Values estimated by a neural network for materials that may not exist.

ML-HSE predicts that Ba₃Ca₃Sn₂C₄O₁₈ (#1) has an electronic part of the relative permittivity (ε_el) of 2.99.
ML-r²SCAN gives Li₂VSbH₄O₈ (#166) an electronic part of the relative permittivity (ε_el) of 3.03.
ML-HSE06, on the structure from r²SCAN+U predicts that MnHf(BO₃)₂ (#148) has an electronic part of the relative permittivity (ε_el) of 3.38.
ML-r²SCAN gives Mg₂ZnO₃ (#164) an optical dielectric constant calculated with r2SCAN of 3.47.
ML-r²SCAN predicts that YRhTiO₅ (#4) has an electronic part of the relative permittivity (ε_el) of 6.91.
ML-r²SCANh predicts that AgScW₂O₈ (#15) has an electronic part of the relative permittivity (ε_el) of 4.79.
ML-r²SCAN predicts that Ti(TeO₃)₂ (#14) has an electronic part of the relative permittivity (ε_el) of 4.58.
ML-r²SCAN and r²SCAN+rVV10 gives In₄BrO₃ (#2) an electronic part of the relative permittivity (ε_el) of 6.56.
ML-HSE06, on the structure from r²SCAN+rVV10 predicts that SbPO₅ (#19) has a high-frequency dielectric constant (HSE06) of 2.88.
ML-HSE predicts that Sr5Ga2GeSb6 (Pnma) has an electronic part of the relative permittivity (ε_el) of 11.8.
ML-HSE gives Co₄Mn₉O₂₆ (#158) an electronic part of the relative permittivity (ε_el) of 6.79.
ML-r²SCAN predicts that M'-HoTaO₄ has an optical dielectric constant calculated with r2SCAN of 4.31.
ML-r²SCAN gives Na₂MgSiSeS₃ (#4) an optical dielectric constant calculated with r2SCAN of 3.84.
ML-r²SCANh predicts that La₂NiSiO₆ (#148) has an electronic part of the relative permittivity (ε_el) of 4.45.
ML-r²SCAN predicts that Ba₆Mg₇Br₂₆ (#71) has an electronic part of the relative permittivity (ε_el) of 3.30.
ML-HSE predicts that GdAlW₂N₆ (#8) has an electronic part of the relative permittivity (ε_el) of 6.15.